Surrogate-model predictions

At the surrogate r²SCAN+rVV10 level, P2/c LuTaO$_{4}$(010) on R$\bar{3}$m TlBiTe$_{2}$(0001) shows a work of separation of 0.32 J/m².

At the surrogate r²SCAN+rVV10 level, Pnma IrSi(011) on P4$_{2}$/n Zr$_{3}$Ge(100) shows a work of separation of 4.31 J/m².

At the surrogate r²SCAN+rVV10 level, Fm$\bar{3}$m Rh$_{2}$P(111) on Fm$\bar{3}$m Al(100) shows a work of separation of 3.11 J/m².

At the surrogate r²SCAN+rVV10 level, P4/nmm ZrSiS(001) on I-42m Ag2BaGeS4(001) (remark: this method failed a lab check: work of separation) shows a work of separation of 0.38 J/m².

At the surrogate r²SCAN+rVV10 level, Pm$\bar{3}$m CoGa(110) on Fm$\bar{3}$m ErAs(100) shows a work of separation of 1.82 J/m².

According to surrogate r²SCAN+rVV10, I4$_{1}$/amd Mo$_{2}$N(101) on P4/nmm LaCuOS(101) (remark: this method failed a lab check: work of separation) has a work of separation of 2.28 J/m².

At the surrogate r²SCAN+rVV10 level, P63/mmc LiNbO2(0001) on Pnma LaYO3(110) shows a work of separation of 1.36 J/m².

According to surrogate r²SCAN+rVV10, Im$\bar{3}$m Ta(110) on P6$_{3}$/mmc MnTe(10$\bar{1}$2) (remark: this method failed a lab check: work of separation) has a work of separation of 2.14 J/m².